Approximate values from a learned model (not calculations):

amorphous Cr80Zr20 oxynitride with 43% N by ML-r²SCAN (remark: a learned potential made the glass) -> static k value 20.7